These calculated values have been blurred a little, so none is exact.

The conduction offset (film less substrate) obtained with approximate r²SCAN+rVV10 with HSE06 band edges for a BaHfN2(001) [P4/nmm]/Ba3As2O8(0001) [R-3m] junction is -0.67 eV.
What does approximate r²SCAN+rVV10 with HSE06 band edges give for the conduction offset (film less substrate) of a LaAlO3(110) [Pm-3m]/ZrO2(110) [Fm-3m] junction? about -0.98 eV.
Going by approximate r²SCAN+rVV10 with HSE06 band edges, the conduction offset (film less substrate) for a BaTiO3(11-20) [R3m]/KCuO2(110) [Cmcm] junction should be about 0.3 eV.
The predicted conduction offset (film less substrate) for C2/m ZnV2O6(001) on P3221 SiO2(01-11), using approximate r²SCAN+rVV10 with HSE06 band edges, is -3.5 eV.
If you need the conduction offset (film less substrate) for a SrZrO3(100) [Pm-3m]/CoO(100) [Fm-3m] junction, approximate r²SCAN+rVV10 with HSE06 band edges gives about -0.5 eV.
The conduction offset (film less substrate) obtained with approximate r²SCAN+rVV10 with HSE06 band edges for P3121 BiPO4(0001) on R3m Sb2TeSe2(0001) is 2.3 eV.
At the approximate r²SCAN+rVV10 with HSE06 band edges level, the conduction offset (film less substrate) for Fm-3m ZrO2(111) on F-43m InSb(111)A is about 1.03 eV.
System: a MgO(100) [Fm-3m]/HgCdTe2(001) [P-4m2] [zincblende (100)] junction; functional: approximate r²SCAN+rVV10 with HSE06 band edges; conduction offset (film less substrate): about 4.99 eV.
Checked the approximate r²SCAN+rVV10 with HSE06 band edges conduction offset (film less substrate) for a HfO2(110) [Fm-3m]/SnS(100) [Pnma] junction and got 1.46 eV.
Going by approximate r²SCAN+rVV10 with HSE06 band edges, the conduction offset (film less substrate) for a GeS(100) [Pnma]/SrGeTeO6(11-22) [P312] junction should be 0.10 eV.
With the approximate r²SCAN+rVV10 with HSE06 band edges functional, the conduction offset (film less substrate) for a Ba3P2O8(0001) [R-3m]/BaO(100) [Fm-3m] junction works out to about 2.16 eV.
We consider a Sb2S3(100) [Pnma]/PdSe2(001) [Pbca] junction, for which the approximate r²SCAN+rVV10 with HSE06 band edges conduction offset (film less substrate) is about 0.4 eV.
